Learned estimates of DFT results for possibly hypothetical materials (not calculations):

| Formula | Space group | Case | Functional | Remark | Result |
|---|---|---|---|---|---|
| LaLuAl2Te5Se3 | Pnma | - | ML-HSE06, on the structure from r2SCAN+rVV10 | - | electronic contribution to the relative permittivity at the HSE06 level 9.4 |
| K2LiAgSe2 | Ibam | - | ML-r2SCAN+rVV10 | - | hole effective mass mh* 1.06 m_e |
| Zr2MoGe2 | P4/mbm | (100) surface | ML-r²SCAN | - | specific surface energy 2.05 J/m2 |
| VIr3(111) (Pm-3m)/SnO2(100) (P4_2/mnm) contact | - | - | ML-r2SCAN+rVV10 with HSE06 band edges | this method failed a lab check | Schottky barrier to the conduction band 0.02 eV |
| ZnS0.5Te0.5/In0.125Al0.6875Ga0.1875As0.625Sb0.375 on GaAs(001) | - | - | ML-HSE06 with spin–orbit coupling | this method failed a lab check | CBO (In0.125Al0.6875Ga0.1875As0.625Sb0.375 − ZnS0.5Te0.5) -0.19 eV |
| amorphous Hf69Fe31 oxide | - | - | ML-r²SCAN | a learned potential made the glass | static relative permittivity εr 18.6 |
| monolayer PtS2 on Nb(110) | - | - | ML-r2SCAN+rVV10 | - | unrelaxed work of adhesion 5.05 J/m2 |
| C12H22N10O8 | P-1 | - | ML-r2SCAN+rVV10 | - | predicted energy band gap 3.28 eV |
| 4H-SiC(0001) covered by Cu2Sb | - | - | ML-r²SCAN | - | interfacial energy γ 1.66 J/m2 |
| HfNb8Al4In | C2/m | - | ML-r²SCAN | - | electron-phonon resistivity at 300 K 95 μΩ-cm |
| Sr2FeTaO6 | I4/m | (100) surface | ML-r2SCAN+U | - | specific surface energy 1.31 J/m2 |
| La3MgZn4 | R-3m | - | ML-r²SCAN | - | B0 49.9 GPa |
| La2CoAlO6 | R-3 | - | ML-HSE | - | high-frequency dielectric constant 4.82 |
| Co4TcRh3O12 | P3_1 | - | ML-r2SCAN+U | - | predicted energy band gap 0.67 eV |
| amorphous (Ta2O5)0.835(ZrO2)0.165 | - | - | ML-r2SCAN with HSE06's shift | a learned potential made the glass; this method failed a lab check | predicted optical band gap Eg from the Tauc plot 4.67 eV |
| ordered Sr2Hf0.5Ti0.5MnO6 | P1 | - | ML-HSE | - | high-frequency dielectric constant 5.37 |